Estimates, from a fitted model

# ML-estimated stiffness coefficient C44 [GPa]; ML-estimated volume per atom [Å³ per atom]; ML-estimated Debye temperature θ_D [K]
Ga4C3 (R-3m): 80 12.6 524
SrNi1.9Pt0.1P2: 51 16.6 330
BiI4: 7.5 43 102
SmHo6Zr6VO25: 80 12.8 491
Ba0.64Mg0.36 (Im-3m): 11 47 144
Hf0.9Ti2.1N4: 160 10.0 642
Fe1.8Ni2.2: 120 11.5 425
Fe2.25Zn1.75: 79 13.1 375
Ca2MnS4: 24 22 318
CsZnF3: 22 17.1 272
HfGaPt2: 50 16.4 204
HoPt2B2C: 68 12.7 336
Rb9Y2Zn3F21: 17 17.8 282
Ni2MnC: 61 10.2 364
GdSi2B2Ru: 100 13.5 469
CsCd0.98Mn0.02Cl3 (Pm-3m): 15 29 214
Sm0.4Nd1.6O3.025: 57 15.9 372
NPt3: 52 13.6 240
TlZnF3 (Pm-3m): 36 14.1 296
Ce0.8La0.2O1.915: 59 13.8 441
Co0.98Sb0.02: 100 11.3 439
MgCu2MoF10: 19 13.1 296
CrCoPd: 110 13.0 390
Mn8N0.96O0.04 (I4/mmm): 100 12.0 477
SbGaAs4Mo2: 73 18.9 363
Mg0.92Mn0.08O2H2: 23 8.2 568
RbPb2I5: 7.9 41 102
Ti0.23V0.77: 39 14.6 340
TaB1.536Si0.384: 200 10.2 582
MnSi2 (P6422): 120 12.1 751
Yb6Eu3DyClO13: 58 15.0 344
KCa2Br5: 6.1 35 160